Crystal & Symmetry & Functional & Wavenumber of the highest-lying longitudinal polar phonon [1/cm] \\
\hline
Fr2RbLuF6 & P-1 & ML-r2SCAN meta-GGA & 467 \\